Estimated by a model fitted to DFT

Fm-3m Au(100) on Pm-3m Po(100) by surrogate r²SCAN+rVV10 → work of separation 1.28 J m⁻²
film of Pb(001) on RuO2(110) by surrogate r²SCAN+rVV10 (remark: this method has passed no lab check, and failed one on pairs that react) → work of separation 1.41 J m⁻²
P-6m2 NbN(10-12) on I4/mmm Pt2Si(112) by surrogate r²SCAN+rVV10 → work of separation 3.85 J m⁻²
Pnma ZrGe(010) on R3m GeTe(11-20) by surrogate r²SCAN+rVV10 (remark: this method failed a lab check: work of separation) → work of separation 1.69 J m⁻²
P-6m2 TaN(10-11) on R-3m Sr2NI(0001) by surrogate r²SCAN+rVV10 (remark: this method failed a lab check: work of separation) → work of separation 0.5 J m⁻²
cubic NdB6(111)/A-type Nd2O3(0001) interface by surrogate r²SCAN+rVV10 (remark: this method failed a lab check: work of separation) → work of separation 1.09 J m⁻²
P-421m BaS3(001) on Fddd Sc2Te3(001) by surrogate r²SCAN+rVV10 → work of separation 0.49 J m⁻²
cubic LaSe(100)/half-Heusler YNiSb(110) interface by surrogate r²SCAN+rVV10 (remark: this method failed a lab check: work of separation) → work of separation 1.55 J m⁻²